Estimates, from a fitted model

In what follows, the ML-estimated band gap of KCa2LaCl2O3 is taken as 5.27 eV.
# ML-estimated band-gap energy of CoHBr: 3.11 eV
The ML-estimated band gap of Cu0.75Al1.25Se1.9 at room temperature is 2.41 electronvolts.
Ag3TaS4 (No. 215)    ML-estimated fundamental gap    1.9 electronvolts
Similarly, the ML-estimated band gap of CdKAs is 0.40 eV.
RT ML-estimated bandgap of Dy4SiSe4O4: 1.56 electronvolts
The ML-estimated band-gap energy of Mg2Ag2Bi4Se9 is of order 0.58 electron volts.
Short answer: ML-estimated bandgap of CsCu0.6Ni0.4HfO3 is 2.76 eV.
Panel (b): Ba2.31Ca1.19Tl1.25Bi7.25S15, room-temperature ML-estimated band gap 1.17 eV.
Worth remembering: CsZn0.4W1.6O6 has an ML-estimated fundamental band gap of 3.87 eV.
At room temperature, Hf4H6RuIN2F6 (Pa-3) has an ML-estimated band-gap energy of 1.90 eV.
For Sn2CdS5, the room-temperature ML-estimated band gap is 2.17 electron-volts.
Panel (b): Mn2C3I, room-temperature ML-estimated fundamental band gap 2.50 eV.
Per our discussion, Pb3ZnNb2O9 has an ML-estimated band gap of 3.27 electronvolts.
Regarding SmAs2BiS8, its ML-estimated band gap is 1.51 electron-volts.
The room-temperature ML-estimated band gap of TaLaN2S is 1.2 eV.